Estimated by a model fitted to DFT

ML-estimated r²SCAN+rVV10 run on Cmcm TiSi2(010) on Cmc21 Si2N2O(110) (remark: this method failed a lab check: work of separation) finished: work of separation W_sep = 2.72 J/m2
ML-estimated r²SCAN+rVV10 run on P4/mmm NbIr(101) on a P63/mmc Ta2GaC(0001) substrate finished: work of separation W_sep = 5.22 J/m2
ML-estimated r²SCAN+rVV10 run on P4/nmm InBi(001) on a P-3m1 Ge2As2Te5(0001) substrate (remark: this method failed a lab check: work of separation) finished: work of separation W_sep = 0.31 J/m2
ML-estimated r²SCAN+rVV10 run on Pm-3m AuZn(100) on Pm-3n Mo3Ge(100) finished: work of separation W_sep = 3.48 J/m2
ML-estimated r²SCAN+rVV10 run on P63/mmc InSe(0001) on an I41/amd ScVO4(100) substrate finished: work of separation W_sep = 0.28 J/m2
ML-estimated r²SCAN+rVV10 run on Pm-3m ScRh3(111) on a P63/mmc Tm(0001) substrate finished: work of separation W_sep = 4.01 J/m2
ML-estimated r²SCAN+rVV10 run on I41/amd ZrSiO4(110) on a Fm-3m SrSe(100) substrate finished: work of separation W_sep = 0.54 J/m2
ML-estimated r²SCAN+rVV10 run on P42/mnm SnO2(100) on a Fddd Ag2SO4(011) substrate finished: work of separation W_sep = 0.83 J/m2
ML-estimated r²SCAN+rVV10 run on Fm-3m Al(100) on a P-6m2 WN(10-10) substrate finished: work of separation W_sep = 2.14 J/m2
ML-estimated r²SCAN+rVV10 run on film of Ru(0001) on ZrSiO4(101) (remark: this method failed a lab check: a work of adhesion's change between two substrates) finished: work of separation W_sep = 1.38 J/m2
ML-estimated r²SCAN+rVV10 run on P42/mnm IrO2(101) on a Cmcm YGe(010) substrate finished: work of separation W_sep = 3.31 J/m2
ML-estimated r²SCAN+rVV10 run on P3112 V6C5(0001) on a Fm-3m ScB12(111) substrate finished: work of separation W_sep = 5.92 J/m2